compound & space group & theory & result \\
\hline
Sr3CuPtO6 & C2/c & ML-DFT (r2SCAN) & electronic dielectric constant 4.68 \\
Mg₃Te₂Se & Cc & ML-DFT (r2SCAN) & high-frequency dielectric constant ε∞ (r2SCAN) 4.80 \\
SrTiN₂ & Pbca & ML-hybrid DFT (HSE06) & electronic dielectric constant 6.17 \\
NH₄In₄Br₅ & P2₁/c & ML-DFT (r2SCAN) & high-frequency dielectric constant ε∞ (r2SCAN) 5.73 \\
TaVFe₂Sb₂ & Pm & ML-r2SCAN and r2SCAN+rVV10 & electronic dielectric constant 23.3 \\
Ba₅Ti₂N₆ & C2/c & ML-DFT (r2SCAN) & high-frequency dielectric constant ε∞ (r2SCAN) 6.28 \\
SnSb₃S₃Br₅ & P1 & ML-DFT (r2SCAN) & high-frequency dielectric constant ε∞ (r2SCAN) 6.33 \\
ordered Mg₀.₅Zn₀.₅S & P4̄m2 & ML-HSEsol & electronic dielectric constant 4.44 \\
Rb₂Te₃ & Cmc2₁ & ML-r2SCAN and r2SCAN+rVV10 & electronic dielectric constant 7.98 \\
BaMgS₂ & Pmmn & ML-DFT (r2SCAN) & electronic dielectric constant 4.56 \\
Zn₂CF₆ & R3 & ML-hybrid DFT (HSE06) & electronic dielectric constant 2.10 \\
Ba₂La₂Si₂O₉ & P2₁/c & ML-hybrid DFT (HSE06) & electronic dielectric constant 3.30 \\
BiReO₅ & I4̄ & ML-PBE0 & electronic dielectric constant 3.75 \\
RbSrGe₂As₃O₁₃ & C2/c & ML-DFT (r2SCAN) & electronic dielectric constant 2.97 \\
CuSnO3 & P21/c & ML-DFT (r2SCAN) & high-frequency dielectric constant ε∞ (r2SCAN) 5.39 \\
ordered Mg₀.₅Hg₀.₅Sb & P2₁/c & ML-r2SCAN and r2SCAN+rVV10 & electronic dielectric constant 18.8 \\
CuNbPtS₄ & Fdd2 & ML-hybrid DFT (HSE06) & electronic dielectric constant 11.0 \\
Ba₂HfCu₂As₂S₈ & C2/c & ML-DFT (r2SCAN) & high-frequency dielectric constant ε∞ (r2SCAN) 6.78 \\
Ag2V3O8 & P4bm & ML-HSE06, on the structure from r2SCAN+U & electronic dielectric constant 4.39 \\
ScBO3 & R-3c & ML-r2SCAN0 & electronic dielectric constant 3.25 \\
ordered Sr₀.₆Ca₀.₄O & P2₁/m & ML-r2SCAN and HSE06 & electronic dielectric constant 3.36 \\
Li₂Y₃V₃W₂O₁₆ & I4₁/a & ML-hybrid DFT (HSE06) & electronic dielectric constant 4.75 \\
CaSb₂F₁₂ & P1̄ & ML-DFT (r2SCAN) & high-frequency dielectric constant ε∞ (r2SCAN) 2.05 \\
Ga₄B₄O₁₁F₂ & C2/c & ML-r2SCAN and HSE06 & electronic dielectric constant 2.89 \\